Estimates, from a fitted model

# ML-estimated band-gap energy [electronvolts]; ML-estimated static dielectric constant; ML-estimated coefficient of thermal conductivity [W/(cm K)]; ML-estimated volume modulus [GPa]
Cu$_{0.93}$Cd$_{2.15}$In$_{0.93}$Se$_{3.3}$Te$_{0.7}$ is 1.1, 11, 0.017, 48.3
Mg1 S2 Sr1 (Pmc2$_1$) is 4.0, 11, 0.030, 58
H3 K1 O5 Y2 is 5.4, 12, 0.022, 68
S3 Tl2 is 1.7, 24, 0.0074, 23.9
Cs$_3$Bi$_{1.8}$Sb$_{0.2}$Cl$_9$ is 3.0, 11, 0.0030, 13.8
Rb5K6(BO2)11 is 5.8, 5.7, 0.018, 35.0
O4 Rb2 Te1 is 3.6, 7.1, 0.015, 32.9
Sb$_2$Se$_{0.6}$Te$_{0.4}$S$_2$ (Pnma) is 1.1, 130, 0.0076, 30.0
Ga2 Li2 S6 Sn1 is 3.1, 9, 0.025, 33.0
Cu1 I5 K3 O18 is 2.5, 7.4, 0.014, 28.9
Cl8 Fe2 Pd1 is 1.9, 6.1, 0.019, 16.4
Tm$_3$Al$_5$O$_{12}$ garnet is 6.6, 11, 0.09, 188
O2 Rb2 Te1 is 2.5, 8, 0.011, 27.4
As1 Fe1 S3 is 1.1, 13, 0.031, 32.9
P1 Rb1 Zn1 is 1.7, 10, 0.040, 38.5
cubic antiperovskite K$_3$BrO is 2.9, 9, 0.014, 22.1
Ge1 N4 O13 Rb2 is 4.5, 5.1, 0.012, 22.9
Al1 Ga1 Ge1 Ni5 O10 is 3.8, 9, 0.052, 203
Bi$_{0.65}$Sb$_{1.35}$Te$_3$ is 0.16, 180, 0.012, 38.5
As2 Hg4 Te1 is 0.62, 28, 0.016, 37.9
Al1 In1 S2 Se1 is 2.7, 9, 0.013, 33.8
ZnMgCo4Si2O12 is 2.3, 10, 0.043, 176
Ba$_{0.92}$MoPb$_{1.08}$O$_5$ is 3.8, 16, 0.016, 38.7
CdHg3Te2Cl4 is 2.6, 13, 0.0035, 24.4